Neural-network predictions for real and hypothetical materials:

BaMg$_{2}$F$_{7}$ in Cmmm / ML-r²SCAN (remark: without LO-TO splitting) / ω$_{max}$(Γ) 495 cm^-1
Ba$_{6}$Ca$_{6}$Cr$_{3}$N$_{13}$ in R3m / ML-r²SCAN (remark: without LO-TO splitting) / ω$_{max}$(Γ) 887 cm^-1
Gd$_{5}$Mo$_{2}$O$_{12}$ in P1 / ML-r2SCAN+U (remark: without LO-TO splitting) / ω$_{max}$(Γ) 758 cm^-1
AcCuZnP2 in P3m1 / ML-r²SCAN (remark: without LO-TO splitting) / ω$_{max}$(Γ) 299 cm^-1
Zr$_{6}$Tl$_{3}$Mo$_{4}$O$_{3}$ in Cm / ML-r²SCAN (remark: without LO-TO splitting) / ω$_{max}$(Γ) 455 cm^-1
Ba$_{2}$OS in P4/nmm / ML-r2SCAN+rVV10 (remark: without LO-TO splitting) / ω$_{max}$(Γ) 376 cm^-1
Ti$_{2}$BiSbO$_{7}$ in P$\bar{4}$ / ML-HSE (remark: without LO-TO splitting) / ω$_{max}$(Γ) 829 cm^-1
BaLa2Ga2As4 in Pc / ML-r²SCAN (remark: without LO-TO splitting) / ω$_{max}$(Γ) 239 cm^-1